Cd2Ti6O13 [C2/m, #12], neutral missing O atom (v_{O}), O-rich growth conditions by ML-r2SCAN -> formation energy E_f 4.6 eV
monoclinic TaSe3(001)/cubic GaN(100), fit 2 by ML-r²SCAN+rVV10 with HSE06 band edges (remark: this method failed a lab check) -> Schottky barrier to the conduction band 0.8 eV
rhombohedral RbErS2(10-11) on a cubic Cu3Au(111) substrate by ML-r²SCAN+rVV10 (remark: this method failed a lab check) -> work of interfacial separation 0.9 J m-2
Hg2EuYO4 [P2/m] by ML-r²SCAN+rVV10 -> predicted band gap Eg 0.0 eV